Compound & Symmetry & Theory & Shear modulus [GPa] \\
\hline
ZnCa$_4$O$_5$ & R3m & ML-r2SCAN meta-GGA & 32.6 \\